Properties predicted by machine learning for possibly hypothetical materials:

ML-r2SCAN+rVV10 predicts that a neutral Sb vacancy in LaSbTe3 (space group R3m) (Sb-rich) has a formation energy E<sub>f</sub> of 1.21 eV.

ML-r2SCAN+rVV10 gives double-layer TaIrSe<sub>4</sub> (remark: this method failed a lab check) an ideal work of separation of 0.340 J/m^2.

ML-DFT-r2SCAN gives CsKLi<sub>14</sub>Zr<sub>3</sub>O<sub>14</sub> (space group R3c) (remark: without LO-TO splitting) a highest-frequency Γ mode without LO–TO splitting of 743 1/cm.

ML-r2SCAN+rVV10 with HSE06 band edges gives monolayer α-In2Se3 (octahedral In down) on TiN(100) (remark: this method failed a lab check) an n-type SBH of -0.55 eV.